Estimates for ideal, clean interfaces

a Sr(0001) (P6_3/mmc)/Cs2PbCl6(110) (Fm-3m) stack was studied in ML-r2SCAN+rVV10 (remark: this method failed a lab check: work of separation), where its work of separation equals 2.81 J/m².

Within ML-r2SCAN+rVV10, Cu(001) deposited on KBr(001) (rock salt type) (remark: this method failed a lab check: a work of adhesion's change between two substrates) is found to have a work of separation of 0.44 J/m².

Within ML-r2SCAN+rVV10, a CoSi2(111) (Fm-3m)/Ti3Al(0001) (P6_3/mmc) stack is found to have a work of separation of 3.93 J/m².

Within ML-r2SCAN+rVV10, a MgSe2(100) (Pa-3)/Pb2OClF(010) (Cmme) stack is found to have a work of separation of 0.35 J/m².

Im-3 CoSb3(110) on F-43m ThNiSn(110) was studied in ML-r2SCAN+rVV10, where its work of separation equals 2.29 J/m².

Within ML-r2SCAN+rVV10, a Sc5Ge3(0001) (P6_3/mcm)/ThNi2(0001) (P6/mmm) stack is found to have a work of separation of 3.6 J/m².

Within ML-r2SCAN+rVV10, a CuTe(001) (Pmmn)/V3B4(001) (Immm) stack is found to have a work of separation of 2.07 J/m².

Pm-3m CoAl(111) on R-3m Sr2NI(0001) was studied in ML-r2SCAN+rVV10 (remark: this method failed a lab check: work of separation), where its work of separation equals 0.51 J/m².